A fitted model's guesses for materials that may not exist (not simulated directly):

[ML-r2SCAN+rVV10] triclinic C₁₃H₁₀BrN₃O (P1̄): static dielectric constant κ = 4.18
[ML-r2SCAN+rVV10 with HSE06 band edges] Sc₂Si₂O₇(110)/Fe(110) interface: Schottky barrier Φn = 1.82 eV
[ML-DFT (r2SCAN)] VRh/InAlAs₂(110) Schottky contact: interface energy per unit area = 0.46 J m-2
[ML-r2SCAN+rVV10] monoclinic Cs₂FrC₃O₃F₉ (C2): hole eff. mass = 31.7 m0
[ML-HSE06, on the structure from r2SCAN+rVV10] tetragonal PtBa₄S₃ (I4/mmm): high-frequency dielectric constant (HSE06) = 5.32
[ML-r2SCANh] CsBSeS (Cc): high-frequency dielectric constant = 3.49
[ML-DFT (r2SCAN)] silicon boron aluminum oxynitride glass (Si₀.₆₂B₀.₂₃Al₀.₁₅O₁.₂₇₂N₀.₃₅₉) (remark: a learned potential made the glass): static relative permittivity = 4.90
[ML-DFT (r2SCAN)] cubic BeNi₂Ge (Fm3̄m): room-temperature resistivity = 11.6 μΩ cm
[ML-DFT (r2SCAN)] monoclinic AlCu₂S₃ (010) surface (Cc): surface energy per unit area = 0.62 J m-2
[ML-DFT (r2SCAN)] cubic IrBiO₃ (110) surface (Fd3̄m): surface energy per unit area = 0.90 J m-2
[ML-r2SCAN with HSE06 band edges] Pd₂Ge/6H-SiC(0001̄) Schottky contact (remark: this method failed a lab check): Schottky barrier Φn = 0.94 eV
[ML-r2SCAN+U] monoclinic ZrMgCuNaO₄ (P2₁/m): static dielectric constant κ = 14.2
[ML-r2SCAN+rVV10 with HSE06 band edges] NaCl-type LiI(100)/rhombohedral Al₂O₃(011̄2) heterojunction: valence-band edge of LiI above that of Al₂O₃ = 2.35 eV
[an ML model of a dielectric-dependent hybrid + spin-orbit coupling] SrₓPb₁₋ₓHfO₃ (x = 0.5)/LaₓBi₁₋ₓLuO₃ (x = 0.5) heterojunction grown on SrTiO₃(001) (remark: this method failed a lab check): valence-band edge of Sr₀.₅Pb₀.₅HfO₃ above that of La₀.₅Bi₀.₅LuO₃ = -0.17 eV
[ML-DFT (r2SCAN)] tetragonal Mg₃Ni₁₂Ge (P4/mmm): E_form = -0.12 eV atom⁻¹
[ML-DFT (r2SCAN)] hexagonal Al₂NiCa₆ (P6̄2m): ωp = 2.79 eV
[ML-DFT (r2SCAN)] ScGa(LaO3)2 (R-3), at 300 K: lattice contribution to thermal conductivity in the isotopically pure limit = 2.80 W m⁻¹ K⁻¹
[ML-DFT (r2SCAN)] ZrBi/Ge(110) Schottky contact: interface energy per unit area = 0.22 J m-2
[ML-r2SCAN with HSE06's shift] S₀.₇₆Ta₀.₂₁Ba₀.₀₃ glass (remark: a learned potential made the glass; this method failed a lab check): estimated Tauc bandgap Eg = 1.96 eV
[ML-DFT (r2SCAN)] amorphous Hf84Al9Si7 oxide (remark: a learned potential made the glass): static relative permittivity = 17.0
[ML-DD-RSH-CAM] orthorhombic GaY₃O₆ (Cmc2₁), Y-on-Ga antisite (remark: further charges may be stable): E(1+/0) - E_VBM = 1.53 eV
[ML-r2SCAN+D3] Se₀.₇₂Si₀.₁₅Te₀.₁₃ glass (remark: a learned potential made the glass): estimated band gap excluding tail states = 1.55 eV
[ML-DFT (r2SCAN)] trigonal SrNa₂SiO₄ (0001) surface (P3₁21): surface energy per unit area = 0.85 J m-2
[ML-DFT (r2SCAN)] amorphous Sr37Si30Al19Ta14 oxide (remark: a learned potential made the glass): ΔEf = -3.16 eV atom⁻¹
[ML-r2SCAN+rVV10 with HSE06 band edges] I4/mmm Hf3Te2(001) on P42/nmc HfO2(100) (remark: this method failed a lab check): Schottky barrier Φn = 3.70 eV
[ML-r2SCAN+rVV10] orthorhombic BiAu₂Ba₂ (Immm): E_form = -0.85 eV atom⁻¹
[ML-r2SCAN+rVV10] two-layer As₂CS₂ slab (remark: this method failed a lab check): work of separation W_sep = 0.251 J m-2
[an ML model of a learned potential] Ga₀.₉₆Sr₀.₀₄O₁.₄₈ glass: density (d) = 4.26 g/cm3
[ML-r2SCAN+rVV10] cubic PaFrS₃ (Pm3̄m): bulk modulus B = 69 GPa
[ML-DFT (r2SCAN)] tetragonal AlNi₇Ca₂P₃ (I4̄m2) (remark: without LO-TO splitting): highest Γ-point phonon frequency = 436 cm^-1
[ML-r2SCAN+rVV10] monolayer GaTe contacted by Sc(101̄0): unrelaxed work of adhesion = 4.79 J m-2
[ML-DFT (r2SCAN)] bcc magnesium metal, dilute Co impurity: solution energy relative to the elemental solute = 0.78 eV